Rough figures, taken from calculations and perturbed at random

We ran approximate DFT-HSE06 on a vacancy of Te next to interstitial H in zinc-blende CdTe (space group F-43m) and found that its binding energy (positive if they attract) (v_Te(0) + H_i(-1) → v_Te–H_i(-1)) is 1.47 eV.

We ran approximate DFT-HSE06 on the Si-vacancy pair (SiGa–VAs) in zinc-blende GaAs (remark: Si_Ga–v_As can rearrange into a lower defect; v_As can rearrange into a lower defect) and found that its binding energy (positive if they attract) (between neutral defects) is 1.05 eV.

When the B-Mg pair (BC–MgSi) in 4H-SiC is calculated with approximate DFT-HSE06 (remark: B_C–Mg_Si can rearrange into a lower defect), the binding energy (positive if they attract) (B_C(-1) + Mg_Si(-2) → B_C–Mg_Si(-3)) is -1.42 eV.

When the Ca-vacancy pair (CaGa–VGa) in wurtzite GaN is calculated with approximate DFT-HSE06 (remark: Ca_Ga–v_Ga can rearrange into a lower defect), the binding energy (positive if they attract) (Ca_Ga(-1) + v_Ga(-2) → Ca_Ga–v_Ga(-3)) is -0.39 eV.

We ran approximate DFT-HSE06 on the N-N pair (NSe–NSe) in 2H-WSe2 and found that its binding energy (positive if they attract) (between neutral defects) is -0.08 eV.

When the Sn-H pair (Sn_Hf–H_i) in baddeleyite-type HfO2 is calculated with approximate DFT-HSE06, the binding energy (positive if they attract) (Fermi level at mid-gap) is -0.08 eV.

When Bi on Si's site next to interstitial Cl in diamond cubic Si (space group Fd-3m) is calculated with approximate DFT-HSE06 (remark: Bi_Si–Cl_i(+2) is lower with its parts further apart), the binding energy (positive if they attract) (Fermi level at mid-gap) is -0.41 eV.

When the Ga-N pair (GaZn–NO) in InGaZnO4 (indium gallium zinc oxide) (space group P2/m, no. 10) (compositionally ordered alloy) is calculated with approximate DFT-HSE06 (remark: Ga_Zn–N_O(+4) may not be converged; the host may rearrange around N_O(+3); N_O(+3) may not be converged), the binding energy (positive if they attract) (Ga_Zn(+1) + N_O(+3) → Ga_Zn–N_O(+4)) is -1.19 eV.

We ran approximate DFT-HSE06 on Ga on Zr's site next to Mg on Zr's site in monoclinic ZrO2 (space group P21/c) and found that its binding energy (positive if they attract) (Ga_Zr(-1) + Mg_Zr(-2) → Ga_Zr–Mg_Zr(-3)) is 0.01 eV.

When the Si-Zr pair (SiGa–ZrGa) in monoclinic Ga2O3 is calculated with approximate DFT-HSE06, the binding energy (positive if they attract) (between neutral defects) is -0.02 eV.

We ran approximate DFT-HSE06 on the Sn-H pair (Sn_In–H_i) in CuAu-I ordered In0.5Ga0.5As (compositionally ordered alloy) and found that its binding energy (positive if they attract) (Sn_In(+1) + H_i(+1) → Sn_In–H_i(+2)) is -0.18 eV.

We ran approximate DFT-HSE06 on the B-C pair (B_C–C_i) in diamond (C) and found that its binding energy (positive if they attract) (Fermi level at the valence band's top) is 2.7 eV.

When the Mg-Mg pair (MgTi–MgTi) in tetragonal SrTiO3 (space group I4/mcm, no. 140) is calculated with approximate DFT-HSE06 (remark: sensitive to the host's soft mode; the perfect host can distort, which the reference lacks; the host may rearrange around Mg_Ti–Mg_Ti(0); the host may rearrange around Mg_Ti(0)), the binding energy (positive if they attract) (between neutral defects) is -0.12 eV.

When Si on Hf's site next to W on Hf's site in HfZrO4 (space group Pc) (an ordered alloy) is calculated with approximate DFT-HSE06, the binding energy (positive if they attract) (Si_Hf(0) + W_Hf(+2) → Si_Hf–W_Hf(+2)) is 0.5 eV.